Please note that all values here are machine-learned estimates of the indicated method's results, not actual calculations or measurements. Some random noise has been added.

Using ML-DFT-HSE06, we find that the sequential binding energy (energy with which the preformed neutral cluster holds one further neutral interstitial) for a single Fe interstitial bound to a dopant-vacancy complex of composition Ga2V in diamond cubic elemental silicon is 2.55 eV.
In the case of the C_B–S_i complex in boron nitride (BN) (F-43m, #216), the binding energy (positive if they attract) (between neutral defects) from ML-DFT-HSE06 is 4.38 eV.
Applied to the Ga (α-gallium)/Si(001) heterointerface hosting interstitial Ni (remark: an idealized interface), ML-DFT-r2SCAN gives the segregation energy (negative when the best interface site is more stable than a site inside the semiconductor) as -1.46 eV.
The value we adopt for the ML-r²SCAN+rVV10 relaxed separation work (lower of the values for leaving the impurity on the film or on the substrate) of the V(110)/fluorite-structured PbF2(111) boundary decorated with 3.3 atoms of Mn per square nanometre (remark: this method failed a lab check: a work of adhesion's change between two substrates) is about 1.4 J m-2.
The ML-DFT-HSE06 result for the interstitial trapping energy (energy before capture minus energy after, neutral charge states throughout) of the defect in Ge made by adding Pt at an interstitial site to a vacancy whose nearest neighbours include one Sb is about 3.4 eV.
In the case of a pair made of a substitutional Mn dopant and a substitutional Pt dopant (Mn_Si–Pt_Si) in diamond cubic silicon (Fd-3m), the binding energy (positive if they attract) (between neutral defects) from ML-DFT-HSE06 is about 0.8 eV.
The predicted neutral-interstitial binding energy for the Mg4V cluster in α-germanium after capturing an extra Pd atom between lattice sites, using ML-DFT-HSE06, is 2.4 eV.
For In on a host lattice site sitting between the a-Zr0.8Sc0.2O1.9 film and the Ge(001) surface (remark: an idealized interface; a learned potential made the glass), the segregation energy (minimum dopant energy over interface sites minus its energy within the semiconductor) expected from ML-DFT-r2SCAN is -0.4 eV.
Density functional theory with ML-DFT-r2SCAN puts the segregation energy (energy change on moving the dopant from inside the semiconductor to its most stable interface site) for a single Mg atom replacing Si in the interfacial region of Ga (α-gallium)/Si(001) (remark: an idealized interface) at -2.21 eV.
With the ML-DFT-r2SCAN functional, the best-site segregation energy for N occupying one Si site in the interfacial region of Sb/Si(110) (remark: an idealized interface) works out to -1.21 eV.
If ML-DFT-HSE06 is used for the Cu_i-Be_Ge complex in zinc-blende Si0.5Ge0.5 (compositionally ordered alloy), the resulting binding energy (positive if they attract) (between neutral defects) is 1.8 eV.
The entry for an overlayer of Pb(111) on Ti-terminated 211 MAX-structured Ti2AlC(0001) with 12.4 Ti atoms per square nanometre at the buried interface (remark: not checked against measurements) records the ML-DFT-r2SCAN relaxed interfacial work of separation as 2.38 J m-2.
The full dissociation energy (cost of separating the cluster into a vacancy and individual dopants, all neutral) obtained with ML-DFT-HSE06 for the dopant-decorated vacancy GeTeV in silicon-I is 3.7 eV.
The ML-DFT-r2SCAN data give the interfacial segregation energy for one Mn atom in an interstitial position at an interface site in the LaGe/SiGe(001) stack (remark: an idealized interface) as about -2.07 eV.
The binding energy (positive if they attract) (between neutral defects) that ML-DFT-HSE06 assigns to a Nbᵢ-Re_C pair in cubic diamond (carbon) is 4.9 eV.
For a system consisting of a Pd interstitial paired with Sc incorporated on the Be sublattice in wurtzite beryllia, the ML-DFT-HSE06 binding energy (positive if they attract) (between neutral defects) is about 1.40 eV.
The sequential binding energy (energy with which the preformed neutral cluster holds one further neutral interstitial) obtained with ML-DFT-HSE06 for diamond-cubic germanium (Fd3̄m, cubic) containing the Zn interstitial attached to the Te2V cluster is about 3.5 eV.
